Surrogate-model predictions

ML-predicted r2SCAN+rVV10 gives a Ca(110)/CrN(100) stack (remark: this method failed a lab check: work of separation) a work of separation per unit area of 1.56 J m-2. ML-predicted r2SCAN+rVV10 gives P63/mmc Cd(0001) on Pnma Ca2Ge(011) (remark: this method failed a lab check: work of separation) a work of separation per unit area of 1.14 J m-2. ML-predicted r2SCAN+rVV10 predicts that a ThNi2(10-11)/TiB2(0001) stack has a work of separation per unit area of 4.97 J m-2. ML-predicted r2SCAN+rVV10 gives a NbGe2(10-10)/ScAlCO(01-12) stack (remark: this method failed a lab check: work of separation) a work of separation per unit area of 1.51 J m-2. ML-predicted r2SCAN+rVV10 predicts that a WC(10-11)/Ge(110) stack (remark: this method failed a lab check: work of separation) has a work of separation per unit area of 3.15 J m-2. ML-predicted r2SCAN+rVV10 predicts that a Sr(10-10)/GaPO4(0001) stack (remark: this method failed a lab check: work of separation) has a work of separation per unit area of 3.2 J m-2. ML-predicted r2SCAN+rVV10 gives an As2Te3(001)/RbYS2(0001) stack a work of separation per unit area of 0.31 J m-2. ML-predicted r2SCAN+rVV10 predicts that a MgCu2(100)/CdO(100) stack (remark: this method failed a lab check: work of separation) has a work of separation per unit area of 1.79 J m-2. ML-predicted r2SCAN+rVV10 predicts that a Ti2O3(0001)/Co2AlSi2(0001) stack has a work of separation per unit area of 2.09 J m-2. ML-predicted r2SCAN+rVV10 predicts that Fm-3m ZrC(100) on R32 Ni3Se2(10-11) has a work of separation per unit area of 1.57 J m-2. ML-predicted r2SCAN+rVV10 gives a KLaS2(10-14)/GaO2H(100) stack a work of separation per unit area of 0.66 J m-2. ML-predicted r2SCAN+rVV10 gives an In(001)/K2PdCl6(110) stack (remark: this method failed a lab check: work of separation) a work of separation per unit area of 0.8 J m-2. ML-predicted r2SCAN+rVV10 gives a BaPd(010)/Ru(0001) stack a work of separation per unit area of 1.95 J m-2. ML-predicted r2SCAN+rVV10 predicts that a Ta2N(0001)/TiH2(101) stack has a work of separation per unit area of 4.34 J m-2. ML-predicted r2SCAN+rVV10 gives a NbSi2(10-11)/NaHoS2(10-11) stack (remark: this method failed a lab check: work of separation) a work of separation per unit area of 1.18 J m-2. ML-predicted r2SCAN+rVV10 predicts that a Pd4S(110)/MgI2(0001) stack (remark: this method failed a lab check: work of separation) has a work of separation per unit area of 0.64 J m-2. ML-predicted r2SCAN+rVV10 predicts that a SrHg(110)/SrN6(113) stack (remark: this method failed a lab check: work of separation) has a work of separation per unit area of 0.69 J m-2. ML-predicted r2SCAN+rVV10 predicts that Fm-3m Cu(100) on P6/mmm TaB2(10-11) has a work of separation per unit area of 2.89 J m-2. ML-predicted r2SCAN+rVV10 gives a PbS(100)/FeP2(101) stack a work of separation per unit area of 0.92 J m-2. ML-predicted r2SCAN+rVV10 predicts that an α-W(110)/MnIr(101) stack has a work of separation per unit area of 4.99 J m-2. ML-predicted r2SCAN+rVV10 gives a Ni3B(010)/Zr3AlN(021) stack a work of separation per unit area of 4.97 J m-2. ML-predicted r2SCAN+rVV10 predicts that a 4H SiC(11-20)/ZnSiN2(010) stack has a work of separation per unit area of 4.72 J m-2. ML-predicted r2SCAN+rVV10 predicts that P4/mmm CoPt(100) on Pm-3m RbCaF3(110) (remark: this method failed a lab check: work of separation) has a work of separation per unit area of 0.88 J m-2. ML-predicted r2SCAN+rVV10 gives a Cr3C2(100)/CsPbCl3(110) stack (remark: this method failed a lab check: work of separation) a work of separation per unit area of 1.31 J m-2. ML-predicted r2SCAN+rVV10 gives a ZrRu(100)/BaSiO3(001) stack (remark: this method failed a lab check: work of separation) a work of separation per unit area of 1.18 J m-2. ML-predicted r2SCAN+rVV10 predicts that a RaF2(111)/FeGa3(111) stack has a work of separation per unit area of 1.02 J m-2. ML-predicted r2SCAN+rVV10 gives P-3m1 TiS2(0001) on C2/m Lu2Si2O7(010) a work of separation per unit area of 0.49 J m-2. ML-predicted r2SCAN+rVV10 predicts that a TaSe3(001)/Ag2GeS3(100) stack (remark: this method failed a lab check: work of separation) has a work of separation per unit area of 0.3 J m-2. ML-predicted r2SCAN+rVV10 predicts that a CaSO4(100)/cubic HfO2(111) stack has a work of separation per unit area of 0.89 J m-2. ML-predicted r2SCAN+rVV10 gives Fd-3m LuIr2(100) on Im-3m W(100) a work of separation per unit area of 5.75 J m-2. ML-predicted r2SCAN+rVV10 gives an Ir(111)/zircon-type YVO4(100) stack (remark: this method failed a lab check: a work of adhesion's change between two substrates) an interface separation energy of 0.99 J m-2. ML-predicted r2SCAN+rVV10 predicts that P63/mmc NiSb(0001) on P63/mmc Ti(0001) has a work of separation per unit area of 4.35 J m-2.